Estimated by a model fitted to DFT

Fd-3m PrPt2(110) on R-3c Ti2O3(01-12) was studied in estimated r2SCAN+rVV10, where its work of separation equals 2.2 J/m².
orthorhombic HfSi(110) with a hexagonal TaB2(10-11) overlayer was studied in estimated r2SCAN+rVV10, where its work of separation equals 2.7 J/m².
hexagonal BN(0001) with a rhombohedral Ni3S2(10-11) overlayer was studied in estimated r2SCAN+rVV10 (remark: this method failed a lab check: work of separation), where its work of separation equals 0.4 J/m².
Within estimated r2SCAN+rVV10, hexagonal Tc(10-10) with a bct In(110) overlayer is found to have a work of separation of 2.8 J/m².